formula	method	interface energy per unit area [J/m²]
RuGa/Ge(111) metal-semiconductor junction	ML-r2SCAN	0.66